ML estimates for materials that may not exist.

amorphous Nb0.7Zr0.3O2.01N0.22 on 4H-SiC | ML-r2SCAN with hybrid band edges (remark: a learned potential made the glass; this method failed a lab check) | conduction band discontinuity (Nb0.7Zr0.3O2.01N0.22 minus 4H-SiC): -0.4 eV
a-Pr0.9Ti0.1O1.55 deposited on GaAs | ML-r2SCAN with hybrid band edges (remark: a learned potential made the glass; this method failed a lab check; 4f levels left out) | conduction band discontinuity (Pr0.9Ti0.1O1.55 minus GaAs): 1.9 eV
a-B0.7Lu0.3O0.91N0.39 deposited on GaN | ML-r2SCAN with hybrid band edges (remark: a learned potential made the glass; this method failed a lab check) | conduction band discontinuity (B0.7Lu0.3O0.91N0.39 minus GaN): 3.0 eV
a-Sr0.6La0.4O0.87N0.22 deposited on GaN | ML-r2SCAN with hybrid band edges (remark: a learned potential made the glass; this method failed a lab check) | conduction band discontinuity (Sr0.6La0.4O0.87N0.22 minus GaN): 0.4 eV
amorphous In2Sn2O7 on monolayer WSe2 | ML-r2SCAN with hybrid band edges (remark: a learned potential made the glass; this method failed a lab check) | conduction band discontinuity (In2Sn2O7 minus WSe2): -1.8 eV
a-Hf0.7Ge0.3O1.45N0.36 deposited on WSe2 monolayer | ML-r2SCAN with hybrid band edges (remark: a learned potential made the glass; this method failed a lab check) | conduction band discontinuity (Hf0.7Ge0.3O1.45N0.36 minus WSe2): 1.0 eV
a-Y0.7Hf0.3O1.65 deposited on InGaP2 | ML-r2SCAN with hybrid band edges (remark: a learned potential made the glass; this method failed a lab check) | conduction band discontinuity (Y0.7Hf0.3O1.65 minus InGaP2): 1.8 eV
a-Tm0.9Mg0.1O1.45 deposited on 4H-SiC | ML-r2SCAN with hybrid band edges (remark: a learned potential made the glass; this method failed a lab check; 4f levels left out) | conduction band discontinuity (Tm0.9Mg0.1O1.45 minus 4H-SiC): 0.0 eV
a-Hf0.6B0.4O1.8 deposited on Ge | ML-r2SCAN with hybrid band edges (remark: a learned potential made the glass; this method failed a lab check) | conduction band discontinuity (Hf0.6B0.4O1.8 minus Ge): 3.2 eV
a-Sc0.9Mg0.1O1.45 deposited on Si | ML-r2SCAN with hybrid band edges (remark: a learned potential made the glass; this method failed a lab check) | conduction band discontinuity (Sc0.9Mg0.1O1.45 minus Si): 1.6 eV
amorphous Be0.9Zr0.1S1.1 on GaN | ML-r2SCAN with hybrid band edges (remark: a learned potential made the glass; this method failed a lab check) | conduction band discontinuity (Be0.9Zr0.1S1.1 minus GaN): 1.5 eV
amorphous Be0.6Hf0.4O1.4 on monolayer MoSe2 | ML-r2SCAN with hybrid band edges (remark: a learned potential made the glass; this method failed a lab check) | conduction band discontinuity (Be0.6Hf0.4O1.4 minus MoSe2): 2.5 eV
a-Hf0.7Al0.3O1.13N0.48 deposited on 4H-SiC | ML-r2SCAN with hybrid band edges (remark: a learned potential made the glass; this method failed a lab check) | conduction band discontinuity (Hf0.7Al0.3O1.13N0.48 minus 4H-SiC): 0.4 eV
a-B0.8Sc0.2O1.5 deposited on WS2 monolayer | ML-r2SCAN with hybrid band edges (remark: a learned potential made the glass; this method failed a lab check) | conduction band discontinuity (B0.8Sc0.2O1.5 minus WS2): 2.7 eV
a-Hf0.5Sc0.5O0.91N0.39 deposited on GaN | ML-r2SCAN with hybrid band edges (remark: a learned potential made the glass; this method failed a lab check) | conduction band discontinuity (Hf0.5Sc0.5O0.91N0.39 minus GaN): 1.1 eV
a-La0.6Y0.4O0.91N0.39 deposited on Ge | ML-r2SCAN with hybrid band edges (remark: a learned potential made the glass; this method failed a lab check) | conduction band discontinuity (La0.6Y0.4O0.91N0.39 minus Ge): 1.5 eV
amorphous Si0.7Al0.3N1.23 on 4H-SiC | ML-r2SCAN with hybrid band edges (remark: a learned potential made the glass; this method failed a lab check) | conduction band discontinuity (Si0.7Al0.3N1.23 minus 4H-SiC): 1.1 eV
amorphous GaTaO4 on 4H-SiC | ML-r2SCAN with hybrid band edges (remark: a learned potential made the glass; this method failed a lab check) | conduction band discontinuity (GaTaO4 minus 4H-SiC): 0.4 eV
a-P0.9Ga0.1O2.4 deposited on InGaAs2 | ML-r2SCAN with hybrid band edges (remark: a learned potential made the glass; this method failed a lab check) | conduction band discontinuity (P0.9Ga0.1O2.4 minus InGaAs2): 4.7 eV
a-AlNbO4 deposited on WS2 monolayer | ML-r2SCAN with hybrid band edges (remark: a learned potential made the glass; this method failed a lab check) | conduction band discontinuity (AlNbO4 minus WS2): 0.5 eV
amorphous Sc2O3 on SiGe3 | ML-r2SCAN with hybrid band edges (remark: a learned potential made the glass; this method failed a lab check) | conduction band discontinuity (Sc2O3 minus SiGe3): 2.3 eV
a-Nb0.6La0.4O2.1 deposited on Si | ML-r2SCAN with hybrid band edges (remark: a learned potential made the glass; this method failed a lab check) | conduction band discontinuity (Nb0.6La0.4O2.1 minus Si): 0.8 eV
a-La0.9Mg0.1S1.45 deposited on GaN | ML-r2SCAN with hybrid band edges (remark: a learned potential made the glass; this method failed a lab check) | conduction band discontinuity (La0.9Mg0.1S1.45 minus GaN): 1.1 eV
a-Ga0.7Sc0.3O1.5 deposited on 4H-SiC | ML-r2SCAN with hybrid band edges (remark: a learned potential made the glass; this method failed a lab check) | conduction band discontinuity (Ga0.7Sc0.3O1.5 minus 4H-SiC): -0.4 eV
a-Ge0.7Ta0.3O2.15 deposited on Si | ML-r2SCAN with hybrid band edges (remark: a learned potential made the glass; this method failed a lab check) | conduction band discontinuity (Ge0.7Ta0.3O2.15 minus Si): 0.9 eV
amorphous Nb0.7Zr0.3O2.01N0.22 on Si | ML-r2SCAN with hybrid band edges (remark: a learned potential made the glass; this method failed a lab check) | conduction band discontinuity (Nb0.7Zr0.3O2.01N0.22 minus Si): 0.1 eV
a-Nd0.7Ga0.3B1.15 deposited on Si | ML-r2SCAN with hybrid band edges (remark: a learned potential made the glass; this method failed a lab check; 4f levels left out) | conduction band discontinuity (Nd0.7Ga0.3B1.15 minus Si): 1.0 eV
amorphous Ti0.8Zr0.2O2 on InGaAs2 | ML-r2SCAN with hybrid band edges (remark: a learned potential made the glass; this method failed a lab check) | conduction band discontinuity (Ti0.8Zr0.2O2 minus InGaAs2): 1.5 eV
a-Zr0.9Sc0.1O1.19N0.51 deposited on GaN | ML-r2SCAN with hybrid band edges (remark: a learned potential made the glass; this method failed a lab check) | conduction band discontinuity (Zr0.9Sc0.1O1.19N0.51 minus GaN): 0.7 eV
amorphous Hf0.8Si0.2O2 on monolayer WSe2 | ML-r2SCAN with hybrid band edges (remark: a learned potential made the glass; this method failed a lab check) | conduction band discontinuity (Hf0.8Si0.2O2 minus WSe2): 1.6 eV
a-Si0.6Nb0.4O1.6N0.4 deposited on Si | ML-r2SCAN with hybrid band edges (remark: a learned potential made the glass; this method failed a lab check) | conduction band discontinuity (Si0.6Nb0.4O1.6N0.4 minus Si): 0.7 eV
amorphous Y0.6Ga0.4O1.6 on monolayer MoS2 | ML-r2SCAN with hybrid band edges (remark: a learned potential made the glass; this method failed a lab check) | conduction band discontinuity (Y0.6Ga0.4O1.6 minus MoS2): 2.5 eV